Properties predicted by machine learning for possibly hypothetical materials

trigonal copper palladium molybdenum oxide CuPd2Mo3O6 (space group #164) | ML-DFT-r2SCAN | bulk modulus B0 189 GPa